Output of a DFT surrogate for real and hypothetical materials (not simulated directly)

With ML-r2SCAN, we obtain for LaYHg2As2O2 [P4mm, No. 99] a maximum polar-mode LO frequency ωLO of 525 cm⁻¹.